ML estimates for materials that may not exist (not calculations)

When Tl₂CeAg₂Te₄ (space group Amm2, no. 38) is calculated with ML-r2SCAN+rVV10 shifted to the HSE06 gap, the direct contribution to the absorption coefficient at 589 nm is 29.8 per μm.